Pb(111) on N-ended Ti3AlN(111) (antiperovskite structure) / ML-r2SCAN+rVV10 (remark: this method failed a lab check) / work of adhesion (at most twice the metal's surface energy): 0.91 J/m²
Co(0001) coating on MoSi2(101) / ML-r2SCAN+rVV10 (remark: this method failed a lab check) / work of adhesion (at most twice the metal's surface energy): 4.05 J/m²
Sc(0001) coating on Ti-terminated PbTiO3(100) / ML-r2SCAN+rVV10 (remark: this method failed a lab check) / work of adhesion (at most twice the metal's surface energy): 2.96 J/m²
Cr(110) coating on SrHfO3(001) / ML-r2SCAN+rVV10 (remark: this method failed a lab check) / work of adhesion (at most twice the metal's surface energy): 2.03 J/m²
Mg(0001) coating on N-terminated tungsten carbide-structured TaN(0001) / ML-r2SCAN+rVV10 (remark: this method failed a lab check) / work of adhesion (at most twice the metal's surface energy): 1.40 J/m²
AgMg(110) on ZrO2-ended BaZrO3(001) (cubic perovskite structure) / ML-r2SCAN+rVV10 (remark: this method failed a lab check) / work of adhesion (at most twice the metal's surface energy): 1.08 J/m²
Mo(110) coating on LaInO3(100) / ML-r2SCAN+rVV10 (remark: this method failed a lab check) / work of adhesion (at most twice the metal's surface energy): 2.64 J/m²
Pb(111) coating on SrMoO4(112) / ML-r2SCAN+rVV10 (remark: this method failed a lab check) / work of adhesion (at most twice the metal's surface energy): 0.373 J/m²
Cu(001) on MgAl2O4(001) (spinel structure) / ML-r2SCAN+rVV10 (remark: this method failed a lab check) / work of adhesion (at most twice the metal's surface energy): 0.79 J/m²
Ta(110) coating on Mo2B(101) / ML-r2SCAN+rVV10 (remark: this method failed a lab check) / work of adhesion (at most twice the metal's surface energy): 5.4 J/m²
Ti(0001) on Al-ended Ta2AlC(0001) (211 MAX structure) / ML-r2SCAN+rVV10 (remark: this method failed a lab check) / work of adhesion (at most twice the metal's surface energy): 4.11 J/m²
Ni(001) on NbC(001) (rock salt structure) / ML-r2SCAN+rVV10 (remark: this method failed a lab check) / work of adhesion (at most twice the metal's surface energy): 3.46 J/m²